Machine-learning estimates, not calculations

Q: What does ML-estimated r²SCAN+rVV10 give for CoAl(110) on a Ta-terminated Ta2N(0001) substrate (remark: this method has passed no lab check, and failed one on pairs that react)?
A: The work of separation is 5.04 J/m².

Q: What does ML-estimated r²SCAN+rVV10 give for hexagonal BN(0001) with a SrTl(110) overlayer (remark: this method failed a lab check: work of separation)?
A: The work of separation is 0.37 J/m².

Task: estimate the ML-estimated r²SCAN+rVV10 result for Sr2SnS4(100) with a HoRh(110) overlayer (remark: this method failed a lab check: work of separation).
Answer: work of separation 1.52 J/m²

Task: estimate the ML-estimated r²SCAN+rVV10 result for Pm-3m ErMg(110) on Fd-3m LaNi2(110).
Answer: work of separation 2.69 J/m²

Task: estimate the ML-estimated r²SCAN+rVV10 result for Ag2BaGeS4(110) with an Y2SiO5(11-1) overlayer.
Answer: work of separation 0.9 J/m²

Task: estimate the ML-estimated r²SCAN+rVV10 result for β-W(110) with a Pt2Si(100) overlayer.
Answer: work of separation 4.4 J/m²

Task: estimate the ML-estimated r²SCAN+rVV10 result for Cu3Ge(100) with a V3S(110) overlayer.
Answer: work of separation 2.78 J/m²

Task: estimate the ML-estimated r²SCAN+rVV10 result for La2GeI2(0001) with a hexagonal BN(0001) overlayer.
Answer: work of separation 0.23 J/m²

Q: What does ML-estimated r²SCAN+rVV10 give for hexagonal Co(10-11) with a CuAu(001) overlayer?
A: The work of separation is 3.55 J/m².

Task: estimate the ML-estimated r²SCAN+rVV10 result for TiIr3(111) with a LaCd(100) overlayer.
Answer: work of separation 3.52 J/m²

Q: What does ML-estimated r²SCAN+rVV10 give for Ag3AsS3(11-20) with a Ta2Ni(110) overlayer (remark: this method failed a lab check: work of separation)?
A: The work of separation is 3.16 J/m².

Q: What does ML-estimated r²SCAN+rVV10 give for P63/mmc Tm(10-10) on Fm-3m NdTe(100)?
A: The work of separation is 1.48 J/m².